Values estimated by a neural network for materials that may not exist:

ML-DFT-r2SCAN predicts that Mn$_{3}$WSn$_{2}$ [Cmmm, #65] has a volume of 17.4 Å³/atom.
ML-r2SCAN+rVV10 shifted to the HSE06 gap gives BaPS$_{2}$ [C2, #5] an onset of direct absorption at 10 per μm of 3.26 eV.
ML-DFT-r2SCAN predicts that Mn4Al3P4 [I4/mmm] has a size of the spin polarisation at Fermi level of 0.8 %.
ML-DFT-r2SCAN predicts that H$_{14}$V$_{2}$O$_{3}$N$_{6}$ [P$\bar{3}$, #147] has an elastic constant (C13) of 16 GPa.
ML-DFT-r2SCAN predicts that HfCuIn2 [P4/nmm] has a permittivity at 633 nm (ε2) of 24.8.
ML-DFT-HSE06 predicts that ordered Mg$_{0.75}$Zn$_{0.25}$Se [P$\bar{4}$3m, #215] has a reflectance below the gap of 0.131.
ML-DFT-r2SCAN predicts that KGdZnO3 [Cmcm] has a distance to the next conduction band of its spin of 1.11 eV.
ML-r2SCAN+rVV10 gives Ba$_{4}$SbAsO [Cmcm, #63] a density of 5.31 g/cm³.
ML-DFT-r2SCAN gives Cu4Au5Bi [I4/mcm] a states at Fermi level of 0.299 per eV per atom.
ML-r2SCAN+U shifted to the HSE06 gap gives WPt$_{2}$Mo$_{3}$O$_{12}$ [P$\bar{1}$, #2] an onset of direct absorption at 10 per μm of 1.72 eV.
ML-r2SCAN+rVV10 predicts that Tl$_{2}$TeS$_{4}$ [C2/m, #12] has a distance to the next valence band of 0.558 eV.
ML-DFT-r2SCAN gives Ni$_{4}$Cu$_{2}$YSb$_{2}$O$_{9}$ [C2/m, #12] a density of 6.37 g/cm³.